The ML-estimated band-gap energy of Na0.9Rb0.1ScSe2O6 lies near 5.4 eV.

Input parameters for SrS0.4Te0.6: ML-estimated energy gap = 3.38 electron volts

Nominal ML-estimated E_g of Rb2ZnSi3Te8: 1.8 eV

The ML-estimated band gap associated with La0.1Gd1.9SO2 (space group P-3m1) is 4.8 eV.

-- ML-estimated band gap of Cr0.25Co0.75Cl3 is 1.8 eV

Per our discussion, KLaGeO4 has an ML-estimated band gap E_g of 6.04 eV.

Caption: Rb2Ge2Cd3S8 unit cell. ML-estimated forbidden gap: 3.1 eV.

This thesis concerns Cs2MgH4O4, which has an ML-estimated band gap energy of 4.91 eV.

Answer: the room-temperature ML-estimated energy gap of Ba10Si3SnO18 is 4.4 electron volts.

The ML-estimated band-gap energy of Sc2Se4Pb is close to 1.26 eV.

The ML-estimated energy gap exhibited by Na3AsS3Se is 2.7 electronvolts.

The ML-estimated band gap associated with Yb0.9La0.1As2BiO8 is 3.91 eV.

LiYTe4Se10 is known to have a room-temperature ML-estimated bandgap of 0.31 electron volts.

One useful number: Ba2ZnK2(SO)2 (#139) has an ML-estimated bandgap of 2.95 eV.

pretty sure the ML-estimated energy gap of BaLuCuSe3 is 1.26 eV

What's the ML-estimated energy gap of La2HfO5? It's 5.00 eV.